Surrogate-model predictions

Hf₂Si(001) grown on PrOCl(001) | ML-estimated r²SCAN+rVV10 (remark: this method failed a lab check: work of separation) | W_sep: 0.88 J m⁻²
MgTe(101̄0) grown on rhombohedral Ga₂O₃(101̄1) | ML-estimated r²SCAN+rVV10 | W_sep: 1.29 J m⁻²